Sc4Ir5Pd [P4/mmm] was studied in ML-DFT-r2SCAN, where its single-crystal elastic constant C11 equals 285 GPa.
C8H10CuN4O6S2 [P-1] was studied in ML-r2SCAN+rVV10, where its single-crystal elastic constant C11 equals 37 GPa.
Hf6CoAl2 [P-62m] was studied in ML-DFT-r2SCAN, where its single-crystal elastic constant C11 equals 214 GPa.
Ba2FeSb2 [P1] was studied in ML-r2SCAN+rVV10, where its single-crystal elastic constant C11 equals 61 GPa.
Ni2ZrS4 [Imma] was studied in ML-DFT-r2SCAN, where its single-crystal elastic constant C11 equals 141 GPa.
Within ML-DFT-r2SCAN, Sc2TiRu3 [Cmmm] is found to have a single-crystal elastic constant C11 of 311 GPa.
La3Zr2Ti2Ni3Ru4 [Pm] was studied in ML-DFT-r2SCAN, where its single-crystal elastic constant C11 equals 168 GPa.
NiSnF6 [R-3] was studied in ML-r2SCAN+U, where its single-crystal elastic constant C11 equals 57 GPa.
Within ML-DFT-r2SCAN, La4MgRhPd2 [R-3m] is found to have a single-crystal elastic constant C11 of 81 GPa.
Within ML-DFT-r2SCAN, Ac2S3 [Pnma] is found to have a single-crystal elastic constant C11 of 103 GPa.
Within ML-DFT-r2SCAN, Sc2MnZn5O9 [I4/mcm] is found to have a single-crystal elastic constant C11 of 260 GPa.
SrPtGe2 [Cmcm] was studied in ML-DFT-r2SCAN, where its single-crystal elastic constant C11 equals 121 GPa.
Within ML-DFT-r2SCAN, Mg3AgPt2 [P4/mmm] is found to have a single-crystal elastic constant C11 of 168 GPa.
SiZnPb [P-62m] was studied in ML-DFT-r2SCAN, where its single-crystal elastic constant C11 equals 94 GPa.
La3CuC4 [C2/m] was studied in ML-DFT-r2SCAN, where its single-crystal elastic constant C11 equals 148 GPa.
Within ML-DFT-r2SCAN, RhZnCu4 [R-3m] is found to have a single-crystal elastic constant C11 of 267 GPa.
C10H8Cl2HgN2Se2 [C2/c] was studied in ML-r2SCAN+rVV10, where its single-crystal elastic constant C11 equals 21 GPa.
Mn2AlSn [Pmmm] was studied in ML-DFT-r2SCAN, where its single-crystal elastic constant C11 equals 145 GPa.
Within ML-DFT-r2SCAN, WMoO6 [P-6] is found to have a single-crystal elastic constant C11 of 125 GPa.
Be3Zn8HgSe12 [C2/c] was studied in ML-r2SCAN+rVV10, where its single-crystal elastic constant C11 equals 109 GPa.
Within ML-r2SCAN+rVV10, La3InSe2 [Immm] is found to have a single-crystal elastic constant C11 of 121 GPa.
Within ML-DFT-r2SCAN, Fe3Nb5 [P4/mmm] is found to have a single-crystal elastic constant C11 of 262 GPa.
Within ML-DFT-r2SCAN, In3GaS6 [Ia-3] is found to have a single-crystal elastic constant C11 of 108 GPa.
AcAgTeSe [Cmm2] was studied in ML-r2SCAN+rVV10, where its single-crystal elastic constant C11 equals 83 GPa.
Within ML-DFT-r2SCAN, GdPt2Si [Pnma] is found to have a single-crystal elastic constant C11 of 220 GPa.
La2CuAl6Si4 [Pmmm] was studied in ML-DFT-r2SCAN, where its single-crystal elastic constant C11 equals 160 GPa.
Within ML-DFT-r2SCAN, SrTi2Pt9 [P4/mmm] is found to have a single-crystal elastic constant C11 of 297 GPa.
Within ML-DFT-r2SCAN, Bi2OCl4 [C2/c] is found to have a single-crystal elastic constant C11 of 47 GPa.
Within ML-DFT-r2SCAN, ZrCuSn2 [P4/mmm] is found to have a single-crystal elastic constant C11 of 153 GPa.
Within ML-DFT-r2SCAN, La2Nb2Cu2O [I4/mmm] is found to have a single-crystal elastic constant C11 of 170 GPa.
Cr8C7 [P4_332] was studied in ML-DFT-r2SCAN, where its single-crystal elastic constant C11 equals 411 GPa.
Within ML-DFT-r2SCAN, ScGa2Al3 [Pmmn] is found to have a single-crystal elastic constant C11 of 142 GPa.